Neural-network predictions for real and hypothetical materials (not calculations)

AlPt<sub>3</sub>Zn<sub>7</sub> (space group P3m1, #156) was studied in ML-DFT (r2SCAN), where its ΔH<sub>f</sub> equals -0.47 eV/atom. Within ML-DFT (r2SCAN), CsH<sub>10</sub>Mg<sub>3</sub>Rb<sub>3</sub> (space group P2<sub>1</sub>2<sub>1</sub>2<sub>1</sub>, #19) is found to have a ΔH<sub>f</sub> of -0.31 eV/atom. Within ML-DFT-PBEsol, Ga<sub>2</sub>GeNi<sub>9</sub> (space group P4/mmm, #123) is found to have a ΔH<sub>f</sub> of -0.31 eV/atom. C<sub>17</sub>H<sub>20</sub>InNSe (space group P-1, #2) was studied in ML-r2SCAN+rVV10, where its ΔH<sub>f</sub> equals -0.03 eV/atom. Al<sub>2</sub>F<sub>6</sub>Hg (space group Fd-3m, #227) was studied in ML-r2SCAN+rVV10, where its ΔH<sub>f</sub> equals -3.40 eV/atom. Within ML-DFT (r2SCAN), Rb2Li2P2Se6 (space group Ima2) is found to have a ΔH<sub>f</sub> of -0.90 eV/atom. Cs<sub>3</sub>K<sub>2</sub>NaSe<sub>9</sub>Si<sub>3</sub> (space group Cmcm, #63) was studied in ML-r2SCAN+rVV10, where its ΔH<sub>f</sub> equals -1.16 eV/atom. Within ML-DFT (r2SCAN), CsCuMgS<sub>2</sub> (space group I-4m2, #119) is found to have a ΔH<sub>f</sub> of -1.19 eV/atom. Within ML-DFT (r2SCAN), AlCuMgPd (space group F-43m, #216) is found to have a ΔH<sub>f</sub> of -0.50 eV/atom. cerium orthotantalate (CeTaO<sub>4</sub>) (space group P-62m, #189) was studied in ML-r2SCAN+U, where its ΔH<sub>f</sub> equals -3.56 eV/atom. Within ML-DFT (r2SCAN), NaCu3Cr8Se16 (space group R3m) is found to have a ΔH<sub>f</sub> of -0.75 eV/atom. BiGd<sub>3</sub>O<sub>14</sub>Pa<sub>4</sub> (space group R-3m, #166) was studied in ML-DFT (r2SCAN), where its ΔH<sub>f</sub> equals -3.63 eV/atom. As<sub>2</sub>Co<sub>2</sub>Sr (space group P4/nmm, #129) was studied in ML-DFT (r2SCAN), where its ΔH<sub>f</sub> equals -0.51 eV/atom. Co<sub>3</sub>GaSn<sub>2</sub> (space group P-3m1, #164) was studied in ML-DFT-PBEsol, where its ΔH<sub>f</sub> equals -0.07 eV/atom. Mn<sub>3</sub>Nb<sub>2</sub>O<sub>9</sub>Sr (space group P6<sub>3</sub>/m, #176) was studied in ML-DFT (r2SCAN), where its ΔH<sub>f</sub> equals -2.65 eV/atom. GeORaSr<sub>2</sub> (space group P4/mmm, #123) was studied in ML-r2SCAN+rVV10, where its ΔH<sub>f</sub> equals -1.52 eV/atom. Mg<sub>3</sub>RhY<sub>2</sub> (space group R-3m, #166) was studied in ML-DFT (r2SCAN), where its ΔH<sub>f</sub> equals -0.34 eV/atom. Within ML-DFT (r2SCAN), MoN<sub>4</sub>SrZn<sub>2</sub> (space group I-42m, #121) is found to have a ΔH<sub>f</sub> of -0.52 eV/atom. Within ML-DFT (r2SCAN), Al<sub>4</sub>NiSr (space group Cmcm, #63) is found to have a ΔH<sub>f</sub> of -0.34 eV/atom. AsF<sub>4</sub>O<sub>2</sub>Tl (space group P-42<sub>1</sub>m, #113) was studied in ML-r2SCAN+rVV10, where its ΔH<sub>f</sub> equals -1.84 eV/atom. Fe<sub>2</sub>La<sub>5</sub>Nb<sub>2</sub>P<sub>7</sub>Si<sub>2</sub> (space group I4/mmm, #139) was studied in ML-DFT (r2SCAN), where its ΔH<sub>f</sub> equals -1.15 eV/atom. Within ML-DFT (r2SCAN), B<sub>2</sub>Mg<sub>3</sub>NaP<sub>10</sub>Sn<sub>3</sub>V (space group P-1, #2) is found to have a ΔH<sub>f</sub> of -0.32 eV/atom. Within ML-r2SCAN+rVV10, S<sub>2</sub>Sr<sub>4</sub>Ta (space group Cmcm, #63) is found to have a ΔH<sub>f</sub> of -1.16 eV/atom. Mg<sub>3</sub>Ni<sub>2</sub>Ti (space group Fd-3m, #227) was studied in ML-DFT (r2SCAN), where its ΔH<sub>f</sub> equals -0.23 eV/atom.